{"formula": "C10H18N2CoO8", "sg": "P21/c", "xc": "ML-r²SCAN+rVV10", "bulk modulus K [GPa]": 22.5}
{"formula": "Zr8Al3Ag", "sg": "P4/mmm, No. 123", "xc": "ML-DFT-r2SCAN", "bulk modulus K [GPa]": 104}
{"formula": "Al2Zn3Ga6Co2Cu2", "sg": "P3m1, No. 156", "xc": "ML-DFT-r2SCAN", "bulk modulus K [GPa]": 111}
{"formula": "Ni2PdCu", "sg": "P4/mmm", "xc": "ML-DFT-r2SCAN", "bulk modulus K [GPa]": 190}
{"formula": "La3Si4", "sg": "Immm, No. 71", "xc": "ML-DFT-r2SCAN", "bulk modulus K [GPa]": 77}
{"formula": "YGa3Al2", "sg": "P-3m1, No. 164", "xc": "ML-DFT-r2SCAN", "bulk modulus K [GPa]": 75}
{"formula": "Sb2NiPtO8", "sg": "I-4, No. 82", "xc": "ML-r²SCAN+U", "bulk modulus K [GPa]": 181}
{"formula": "LaGa2TaO7", "sg": "Cmcm, No. 63", "xc": "ML-r²SCAN+rVV10", "bulk modulus K [GPa]": 183}
{"formula": "W2AlGe3", "sg": "P4mm, No. 99", "xc": "ML-DFT-r2SCAN", "bulk modulus K [GPa]": 192}
{"formula": "NaGdSn38Se8S32", "sg": "P1", "xc": "ML-DFT-r2SCAN", "bulk modulus K [GPa]": 21.4}
{"formula": "CsMgSb", "sg": "P63mc, No. 186", "xc": "ML-DFT-r2SCAN", "bulk modulus K [GPa]": 22.9}
{"formula": "Sc15TaRu8OsPt7", "sg": "R3m", "xc": "ML-DFT-PBEsol", "bulk modulus K [GPa]": 171}
{"formula": "Sc7Si12Ir4Pd", "sg": "Fm-3m, No. 225", "xc": "ML-DFT-PBEsol", "bulk modulus K [GPa]": 150}
{"formula": "Ba2HfMoO6", "sg": "I4/mmm, No. 139", "xc": "ML-r²SCAN+U", "bulk modulus K [GPa]": 172}
{"formula": "ScZr2InB", "sg": "P-1, No. 2", "xc": "ML-DFT-r2SCAN", "bulk modulus K [GPa]": 103}
{"formula": "NiSn4", "sg": "P4/mmm, No. 123", "xc": "ML-DFT-r2SCAN", "bulk modulus K [GPa]": 69}
{"formula": "GeS", "sg": "P42/mnm, No. 136", "xc": "ML-DFT-r2SCAN", "bulk modulus K [GPa]": 32.6}
{"formula": "La5Sc5Si6", "sg": "Amm2, No. 38", "xc": "ML-DFT-r2SCAN", "bulk modulus K [GPa]": 68}
{"formula": "Sr8Pd2Au", "sg": "C2/m, No. 12", "xc": "ML-DFT-r2SCAN", "bulk modulus K [GPa]": 19.0}
{"formula": "V3ZnFe12W2", "sg": "P-42m", "xc": "ML-DFT-r2SCAN", "bulk modulus K [GPa]": 169}
{"formula": "PdAg12Au3", "sg": "P4/mmm, No. 123", "xc": "ML-DFT-r2SCAN", "bulk modulus K [GPa]": 117}
{"formula": "Ta8Os", "sg": "I4/mmm, No. 139", "xc": "ML-DFT-r2SCAN", "bulk modulus K [GPa]": 223}
{"formula": "CaTiGa4FeNi2Au", "sg": "I-4m2", "xc": "ML-DFT-r2SCAN", "bulk modulus K [GPa]": 109}
{"formula": "Ni5GeSb", "sg": "Cmcm", "xc": "ML-DFT-r2SCAN", "bulk modulus K [GPa]": 176}